Surrogate-model predictions

| formula | theory | remark | work of separation (WoS) [J m-2] |
|---|---|---|---|
| Sn(100)/CaO(110) stack | surrogate r²SCAN+rVV10 | this method failed a lab check: a work of adhesion's change between two substrates | 1.1 |